non-crystalline Ga27Ge9Te64 / ML-r2SCAN+rVV10 (remark: a learned potential made the glass) / E 25.6 GPa
non-crystalline 73.3SiO2·16.3B2O3·10.5GeO2 / ML-r2SCAN+rVV10 (remark: a learned potential made the glass) / E 48.9 GPa
amorphous Pb54Bi38Ti8 oxide / ML-r2SCAN+rVV10 (remark: a learned potential made the glass) / E 32.5 GPa
non-crystalline C79N21 (mass density 2.110 g cm⁻³) / ML-r2SCAN+rVV10 (remark: a learned potential made the glass) / E 212 GPa